Output of a DFT surrogate (not first-principles results)

[ML-DFT (r2SCAN)] lanthanum metal (La) (space group Fm3̄m), single phosphorus impurity atom: ΔH_sol (elemental solute reference) = -2.3 eV
[ML-DFT (r2SCAN)] Re₄TcC₃ (space group P6₃/mmc): Drude plasma frequency = 4.5 eV